Surrogate-model predictions

estimated HSE06 run on monoclinic hafnium(IV) oxide, pair made of an I atom occupying an O lattice site and a Li atom occupying a Hf lattice site finished: binding energy (positive if they attract) (I_O(+3) + Li_Hf(-1) → I_O–Li_Hf(+2)) = 4.93 eV
estimated HSE06 run on fluorite ceric oxide, pair made of a Be atom occupying a Ce lattice site and a Hf atom occupying a Ce lattice site finished: binding energy (positive if they attract) (Be_Ce(+1) + Hf_Ce(+1) → Be_Ce–Hf_Ce(+2)) = 0.52 eV
surrogate HSE06 run on zinc-blende indium monophosphide, pair made of a Sn atom occupying an In lattice site and interstitial O finished: binding energy (positive if they attract) (Sn_In(+1) + O_i(0) → Sn_In–O_i(+1)) = 0.09 eV
ML-estimated HSE06 run on carborundum (No. 186), Ta interstitial migration, 4H, triply positive finished: migration barrier = 2.18 eV
surrogate HSE06 run on gallium sesquioxide (No. 12), Pd interstitial migration, β-phase, net charge 0 finished: migration barrier = 0.3 eV
estimated HSE06 run on MgO (Fm-3m), Ca on Mg's site next to interstitial N finished: binding energy (positive if they attract) (between neutral defects) = 0.16 eV
estimated r2SCAN run on NiSi (Pnma), Te migration by the vacancy mechanism, orthorhombic, on Ni's site, paired with a vacancy of Ni finished: migration barrier = 2.47 eV
estimated r2SCAN run on boron monoarsenide (No. 216), Si interstitial migration, zinc-blende, doubly positive finished: migration barrier = 1.56 eV
ML-HSE06 run on ZB gallium monoarsenide, pair made of a P atom occupying an As lattice site and a P atom occupying an As lattice site finished: binding energy (positive if they attract) (P_As(0) + P_As(0) → P_As–P_As(0)) = -0.01 eV
surrogate HSE06 run on rutile germanium(IV) oxide, pair made of a Ca atom occupying a Ge lattice site and a Ca atom occupying a Ge lattice site finished: binding energy (positive if they attract) (Fermi level at the valence band's top) = 1.46 eV
estimated HSE06 run on zinc-blende aluminium arsenide, pair made of interstitial H and interstitial Ni finished: binding energy (positive if they attract) (between neutral defects) = 1.05 eV
ML-predicted HSE06 run on beta-trisilicon tetranitride (No. 176), pair made of a Ti atom occupying a Si lattice site and interstitial Cr finished: binding energy (positive if they attract) (Ti_Si(-1) + Cr_i(-1) → Ti_Si–Cr_i(-2)) = 0.94 eV
ML-predicted r2SCAN run on gallium monophosphide (No. 216), N interstitial migration, zinc-blende, doubly negative finished: migration barrier = 1.4 eV
ML-predicted HSE06 run on sinoite (disilicon dinitride oxide), pair made of a Ba atom occupying a Si lattice site and an Y atom occupying a Si lattice site finished: binding energy (positive if they attract) (Ba_Si(0) + Y_Si(0) → Ba_Si–Y_Si(0)) = 1.46 eV
estimated HSE06 run on zinc-blende cadmium(II) telluride, pair made of a Br atom occupying a Te lattice site and a Br atom occupying a Te lattice site (remark: shallow levels aren't counted) finished: transition level below conduction band (+2/0) = 0.05 eV
ML-estimated HSE06 run on zinc-blende ZnSe (F-43m), vacancy of Zn next to interstitial Cu finished: binding energy (positive if they attract) (v_Zn(-2) + Cu_i(+1) → v_Zn–Cu_i(-1)) = 1.54 eV
surrogate HSE06 run on α-quartz silicon(IV) oxide, pair made of a B atom occupying a Si lattice site and a Re atom occupying a Si lattice site finished: binding energy (positive if they attract) (B_Si(-1) + Re_Si(+1) → B_Si–Re_Si(0)) = 1.44 eV
ML-HSE06 run on hafnium zirconate (No. 7), pair made of a Hf-on-Zr antisite and a Mg atom occupying a Zr lattice site, ordered alloy phase finished: binding energy (positive if they attract) (Fermi level at the conduction band's bottom) = -0.23 eV
ML-HSE06 run on diamond-cubic germanium, pair made of interstitial K and interstitial Li finished: binding energy (positive if they attract) (K_i(+1) + Li_i(+1) → K_i–Li_i(+2)) = -0.16 eV
ML-r2SCAN run on scandium sesquioxide (No. 206), W–vacancy pair moving on the Sc sublattice, bixbyite, net charge 0 finished: migration barrier = 3.17 eV
ML-HSE06 run on theta-aluminum(III) oxide, pair made of a Te atom occupying an O lattice site and interstitial H finished: binding energy (positive if they attract) (Te_O(+1) + H_i(+1) → Te_O–H_i(+2)) = -0.14 eV
estimated HSE06 run on 2H-MoS2 (P63/mmc), I on S's site next to Nb on Mo's site finished: binding energy (positive if they attract) (I_S(+1) + Nb_Mo(-1) → I_S–Nb_Mo(0)) = 0.56 eV
ML-predicted HSE06 run on rutile SnO2 (P42/mnm), Ca on Sn's site next to In on Sn's site (remark: shallow levels aren't counted) finished: transition level above valence band (+1/0) = 0.37 eV
ML-HSE06 run on bixbyite In2O3 (Ia-3), Na on In's site next to interstitial H (remark: shallow levels aren't counted) finished: transition level above valence band (0/-1) = 0.71 eV